ML-RPBE predicts that the (010) surface of FeY in Pnma has a RPBE adsorption energy of H of -0.77 eV. ML-r2SCAN+rVV10 predicts that amorphous MgO-TeO2-ZrO2 (molar ratio 52:26:22) (remark: a learned potential made the glass) has a formation energy of -2.59 eV atom⁻¹.